Predictions of a model fitted to DFT for real and hypothetical materials (not first-principles results):

Q: What does ML-HSE06 give for Cd-site Li (Li_Cd) in stannite SnCdCu₂Te₄ (remark: further charges may be stable)?
A: The transition level above valence band (0/-1) is 0.0 eV.

Task: estimate the ML-r2SCAN result for GaPd₃Ba₂Ge₄ (Cm).
Answer: plasma frequency 4.1 eV

Task: estimate the ML-r2SCAN result for Rh₉Ba₃Ge₃Si₂ (P6̄2m).
Answer: plasma frequency 2.8 eV

Q: What does ML-r2SCAN+rVV10 give for amorphous Se61Mg20Sn19 oxide (remark: a learned potential made the glass)?
A: The formation energy is -1.5 eV/atom.

Task: estimate the ML-r2SCAN+rVV10 with HSE06 band edges result for rhombohedral KLaS₂(0001) covered by cubic NbN(100) (remark: this method failed a lab check).
Answer: electron barrier 2.6 eV

Task: estimate the ML model of a dielectric-dependent hybrid + spin-orbit coupling result for the Ba₀.₅Sr₀.₅Zr₀.₂₅Sn₀.₇₅O₃/Pb₀.₅Ba₀.₅SnO₃ interface, strained to Sr₀.₅Ca₀.₅HfO₃ (001) (remark: this method failed a lab check).
Answer: electron barrier from the first layer into the second -1.5 eV

Q: What does ML-HSE06 give for amorphous Se24As10S66 (remark: a learned potential made the glass)?
A: The estimated gap without tail states is 2.8 eV.

Task: estimate the ML-r2SCAN+rVV10 with HSE06 band edges result for tetragonal CuGaSe₂(110) covered by tetragonal IrO₂(110) (remark: this method failed a lab check).
Answer: electron barrier 0.7 eV

Q: What does ML-r2SCAN+rVV10 give for PbSrCs₂Sb₂ (P4̄2₁m)?
A: The bulk modulus is 17 GPa.

Task: estimate the ML-r2SCAN result for a-SiO₂/MoO_x/a-HfO₂ (10.9×10¹⁴ Mo atoms/cm² in the interlayer) (remark: a learned potential made the glass; this method failed a lab check; the HfO2 is largely crystalline).
Answer: threshold shift -0.25 V

Task: estimate the ML-r2SCAN+rVV10 result for amorphous Si8Te60S32 (remark: a learned potential made the glass).
Answer: formation energy 0.0 eV/atom

Q: What does ML-HSE06 + spin-orbit coupling give for the Al₀.₀₆₂₅Ga₀.₉₃₇₅As₀.₅₆₂₅Sb₀.₄₃₇₅/In₀.₆₈₇₅Al₀.₃₁₂₅As₀.₇₅Sb₀.₂₅ interface, strained to In₀.₈₇₅Al₀.₁₂₅As (001) (remark: this method failed a lab check)?
A: The electron barrier from the first layer into the second is -0.1 eV.

Q: What does ML-HSE06 + spin-orbit coupling give for Hg0.5625Zn0.4375Te/Al0.5Ga0.5Sb on GaAs(110) (remark: this method failed a lab check)?
A: The hole barrier from the first layer into the second is -0.1 eV.

Task: estimate the ML-r2SCAN result for Ba13Y7ZnF49 (R3) (remark: without LO-TO splitting).
Answer: highest zone-center phonon 476 cm⁻¹

Q: What does ML-r2SCAN give for Mg₅Sc₃Sb₇Pd₅ (P3̄m1)?
A: The phonon-limited resistivity at 300 K is 45 μΩ cm.

Task: estimate the ML-r2SCAN+rVV10 with HSE06 band edges result for TiAl(101) bonded to InTaO₄(010) (wolframite structure).
Answer: electron barrier 1.1 eV